Machine-learning estimates, not calculations

Calculations on the bcc tungsten(100)/half-Heusler ThNiSn(110) interface with estimated r2SCAN+rVV10 (remark: this method failed a lab check: work of separation) yield a work of separation per unit area of 3.67 J m⁻².

With estimated r2SCAN+rVV10, we obtain for the tetragonal copper indium diselenide (110)/half-Heusler yttrium platinum antimonide (110) interface a work of separation per unit area of 1.24 J m⁻².

With estimated r2SCAN+rVV10, we obtain for the rhombohedral aluminum fluoride (0001)/hexagonal scandium oxysulfide (0001) interface a work of separation per unit area of 0.83 J m⁻².

With estimated r2SCAN+rVV10, we obtain for P-31m BaSb2O6(10-12) on F-43m ZnS(110) a work of separation per unit area of 0.92 J m⁻².